| compound | space group | system | method | E_form [eV] |
|---|---|---|---|---|
| Ca3WO6 | C2/m | neutral oxygen vacancy (VO), μ_O at the O-rich limit | ML-HSE06 | 6.0 |
| Ni6SiAs | P4/mmm | neutral arsenic vacancy (VAs), μ_As at the As-rich limit | ML-r2SCAN | 1.9 |
| Pd5Pt6Au | Immm | neutral platinum vacancy (VPt), μ_Pt at the Pt-rich limit | ML-r2SCAN | 0.8 |
| La2Pd3GaAl4 | P-4m2 | neutral Ga vacancy, Ga-rich | ML-r2SCAN | 1.7 |
| Ba8AgAu2N | Cmmm | neutral nitrogen vacancy (VN), μ_N at the N-rich limit | ML-r2SCAN | 1.8 |
| Mg3Cu4Zn2 | C2/m | neutral magnesium vacancy (VMg), μ_Mg at the Mg-rich limit | ML-r2SCAN | 1.3 |
| Li4NiRuO6 | C2 | neutral nickel vacancy (VNi), μ_Ni at the Ni-rich limit | ML-r²SCAN+U | 4.7 |
| Y2Ni2Al | C2/c | neutral yttrium vacancy (VY), μ_Y at the Y-rich limit | ML-r2SCAN | 2.9 |
| AcAs | Pm-3m | neutral As vacancy, As-rich | ML-r2SCAN | 2.5 |
| LiSrAsS3 | P21/c | neutral arsenic vacancy (VAs), μ_As at the As-rich limit | ML-r²SCAN+rVV10 | 2.4 |
| Nb4CoSi | P4/mcc | neutral niobium vacancy (VNb), μ_Nb at the Nb-rich limit | ML-r2SCAN | 3.2 |
| SrMgGe2O6 | C2/c | neutral magnesium vacancy (VMg), μ_Mg at the Mg-rich limit | ML-r2SCAN | 10.3 |
| HgMo2Te4 | R-3m | neutral tellurium vacancy (VTe), μ_Te at the Te-rich limit | ML-r²SCAN+rVV10 | 2.8 |
| LiBiTe2 | R-3m | neutral Te vacancy, Te-rich | ML-r²SCAN+rVV10 | 1.9 |
| Ca2Tl | Cmcm | neutral calcium vacancy (VCa), μ_Ca at the Ca-rich limit | ML-r2SCAN | 1.2 |
| CuSnSbSe3 | P21/m | neutral Se vacancy, Se-rich | ML-r²SCAN+rVV10 | 1.7 |
| Ta2N | Pnnm | neutral nitrogen vacancy (VN), μ_N at the N-rich limit | ML-r2SCAN | 3.1 |
| Pb2Sn3O8 | C2/m | neutral O vacancy, O-rich | ML-r2SCAN | 3.9 |
| Ta3Cu | Immm | neutral tantalum vacancy (VTa), μ_Ta at the Ta-rich limit | ML-r2SCAN | 2.7 |
| MgNiP2O7 | P-1 | neutral nickel vacancy (VNi), μ_Ni at the Ni-rich limit | ML-r2SCAN | 5.7 |
| Sr23Mg4Ir7 | P63mc | neutral Ir vacancy, Ir-rich | ML-r2SCAN | 0.6 |
| Cu8Ti | I4/mmm | neutral copper vacancy (VCu), μ_Cu at the Cu-rich limit | ML-r2SCAN | 1.0 |
| CaAgAl2 | Cmcm | neutral calcium vacancy (VCa), μ_Ca at the Ca-rich limit | ML-r2SCAN | 2.6 |
| Rh2AlZn | I4/mmm | neutral zinc vacancy (VZn), μ_Zn at the Zn-rich limit | ML-r2SCAN | 2.7 |
| PdRhO2 | R-3m | neutral Rh vacancy, Rh-rich | ML-r²SCAN+U | 2.3 |
| Zr3N4 | Cm | neutral nitrogen vacancy (VN), μ_N at the N-rich limit | ML-r2SCAN | 2.8 |
| CaTi5O11 | Pnma | neutral calcium vacancy (VCa), μ_Ca at the Ca-rich limit | ML-r2SCAN | 9.9 |
| Ca19Al13Ir8 | P31m | neutral iridium vacancy (VIr), μ_Ir at the Ir-rich limit | ML-r2SCAN | 1.9 |
| S10O14Cl4CoN4 | C2/c | neutral S vacancy, S-rich | ML-r²SCAN+rVV10 | 1.1 |
| GaGe2Bi | I-42d | neutral gallium vacancy (VGa), μ_Ga at the Ga-rich limit | ML-r²SCAN+rVV10 | 1.7 |
| CoNbF6 | P2/m | neutral cobalt vacancy (VCo), μ_Co at the Co-rich limit | ML-r²SCAN+U | 1.2 |
| Y2C2Te | Cmmm | neutral yttrium vacancy (VY), μ_Y at the Y-rich limit | ML-r2SCAN | 3.4 |